Estimated by a model fitted to DFT

{"formula": "polar orthorhombic HfO2", "case": "complex of an extra, interstitial beryllium atom and a potassium atom at an interstitial site", "xc": "ML-predicted HSE06", "charge-conserving binding energy for Be_i(+2) + K_i(+1) → Be_i–K_i(+3) [eV]": -0.14}
{"formula": "4H-SiC", "case": "Au_Si-Si_C pair", "xc": "ML-predicted HSE06", "remark": "shallow levels aren't counted", "transition level above valence band (0/-1) [eV]": 1.17}